1. bismuth oxide fluoride (BiOF) (#61): ML-DFT (r2SCAN) band gap Eg neglecting spin-orbit coupling (r2SCAN) 3.8 eV
2. AlCaYLa (#216): ML-DFT (r2SCAN) cohesive energy (E_coh) 3.6 eV per atom